# ML estimates for real and hypothetical materials

Calculations on SrO(001) with a CuAu(101) overlayer with ML-r2SCAN+rVV10 with HSE06 band edges yield an electron barrier of 2.77 eV.
Calculations on orthorhombic InI(001)/palmierite-type Ba3V2O8(01-12) with ML-r2SCAN+rVV10 with HSE06 band edges yield a valence offset (film less substrate) of 3.16 eV.
Calculations on Al1 As1 Ge2 O8 (Immm, orthorhombic) with ML-r2SCAN yield a mean electron mass of 0.31 electron masses.
With ML-r2SCAN, we obtain for Fe2 Mn3 Ta1 (Pmm2, orthorhombic) an energy of formation of 0.05 eV per atom.
Calculations on the tetragonal NbAs(001)/orthorhombic RuSb2(101) interface with ML-r2SCAN+rVV10 with HSE06 band edges (remark: this method failed a lab check) yield an electron barrier of 0.29 eV.
With ML-HSE06, we obtain for Cl6 Cs2 K1 Th1 (Fm-3m, cubic) an estimated band gap of 1.42 eV.
With an ML model of a dielectric-dependent hybrid+SOC, we obtain for NaTaO3/LaScO3 on SrTiO3(001) (remark: this method failed a lab check) a hole barrier from the first layer into the second of -0.36 eV.
With ML-G0W0 with spin-orbit coupling, we obtain for Ag2 Cs1 S1 Te3 V1 (P1, triclinic) an estimated band gap of 1.24 eV.
Calculations on the cesium–tin anti-site defect pair in ordered Cs0.5Rb0.5Sn (Cmmm, orthorhombic) (charge: 0) with ML-r2SCAN+rVV10 yield an energy to exchange two nearby atoms of 1.56 eV.
With ML-r2SCAN, without spin-orbit coupling, we obtain for Zn4Bi2As3I5 (Pmm2) a mean electron mass of 0.212 electron masses.
Calculations on the CaCu5-type YCo5(0001)/trigonal TiS2(0001) interface with ML-r2SCAN+rVV10 with HSE06 band edges (remark: this method failed a lab check) yield an electron barrier of 0.25 eV.
Calculations on Al2 F12 In1 P1 (I-42d, tetragonal) with ML-r2SCAN (remark: without LO-TO splitting) yield a top optical phonon of 850 cm⁻¹.